Neural-network predictions for possibly hypothetical materials

When Si₂S₃ (space group C2/m, #12) is calculated with ML-G0W0 with spin-orbit coupling, the predicted band gap is 4.10 eV.

We ran ML-r2SCAN+rVV10 on non-crystalline InLaOxNy (In:La = 89:11, O:N = 14:86) (remark: a learned potential made the glass) and found that its Young's modulus is 92 GPa.

When Ag3Al7Ga4 (space group C2/m) is calculated with ML-DFT (r2SCAN), the bulk modulus is 82 GPa.

When Ia-3d Y3Al5O12(110) on R-3 ZnPtF6(01-12) is calculated with ML-r2SCAN+rVV10 (remark: this method failed a lab check), the work of separation is 1.45 J/m².

When two-layer PtTeSe is calculated with ML-r2SCAN+rVV10 (remark: this method failed a lab check), the work of separation is 0.387 J/m².

When FeInF₃ (space group I4/mcm, #140) is calculated with ML-r2SCAN+U, the hole mass is 9.2 m_e.

When Pnma HfSi(001) on R-3m RbSmSe2(10-11) is calculated with ML-r2SCAN+rVV10 with HSE06 band edges (remark: this method failed a lab check; 4f levels left out), the electron barrier is 0.49 eV.

We ran ML-r2SCAN with hybrid band edges on a-LaNbO₄ on top of Si (remark: a learned potential made the glass; this method failed a lab check) and found that its electron barrier is 1.05 eV.

When the (100) SrPd₂As₂ surface (space group P4/nmm, #129) is calculated with ML-RPBE, the adsorption energy of C by RPBE is 3.58 eV.

When InP/Al0.75Ga0.25P on InP(110) is calculated with ML-HSE06 with spin–orbit coupling (remark: this method failed a lab check), the electron barrier from the first layer into the second is 0.06 eV.

We ran ML-r2SCAN+rVV10 on SrMgTe₂ (space group P3m1, #156) and found that its bulk modulus is 33.7 GPa.

When ScHf₃N₄ (space group C2/m, #12) is calculated with ML-DFT (r2SCAN), the plasma frequency is 7.23 eV.

We ran ML-r2SCAN+rVV10 on the (10-1) surface of ZnP2 (space group P21/c) and found that its surface energy is 0.86 J/m².

We ran ML-r2SCAN+rVV10 on RuAl(110)/Mg-terminated MgB₂(0001) (aluminium diboride type) (remark: this method failed a lab check) and found that its work of separation is 3.21 J/m².

We ran ML-DFT (r2SCAN) on Nb6WPd (space group I4/mmm) and found that its formation energy is -0.06 eV per atom.

We ran ML-r2SCAN+rVV10 on C₇H₁₁O₁₅S₂Y₃ (space group P1̄, #2) and found that its electron effective mass is 10.3 electron masses.